Estimates, from a fitted model

Each compound, then its ML-estimated bandgap [eV]
Zn1.002Te0.97Sb0.0258P0.0022 is 2.15
K2Cs2HfS4 is 3.52
OsPr3Sr3N3O5 is 0.87
RbZn1.88Cu0.12BCl2O3 is 5.50
P2Br is 2.11
CrCdO2F4 is 2.75
Rb4Si5O12 is 6.87
Cd3Hg2S4Se0.5O0.5 is 1.39
Cs2LiY0.9Sc0.1Cl6 is 7.07
Sm2GePr2O8 is 4.62
InZnAlSe4 is 2.53
K5Bi0.96Ti0.04As4Se12 is 1.52
K7La6Sb7S29 is 2.22
LaBa2AsS5 (Pnma, #62) is 2.53
Tl8SnSe6 (Pmn2_1, #31) is 0.89
Cd0.64Ca0.36O is 3.17